ML-r2SCAN+U predicts that Ni2GeSnO6 (space group #146) has a hole mass (in the ab plane) of 6.6 m_e.